{"formula": "manganese gallium sulfide (MnGa2S3)", "sg": "P-421c, no. 114", "xc": "ML-r2SCAN+rVV10 and r2SCAN", "polaron binding energy for electrons [meV]": 31}
{"formula": "YCO", "sg": "C2/m, no. 12", "xc": "ML-r²SCAN", "polaron binding energy for electrons [meV]": 222}
{"formula": "Sr2As2O5", "sg": "P21/m", "xc": "ML-r²SCAN", "polaron binding energy for electrons [meV]": 175}
{"formula": "NaHo(TiO3)2", "sg": "C2/c, no. 15", "xc": "ML-r²SCAN", "polaron binding energy for electrons [meV]": 373}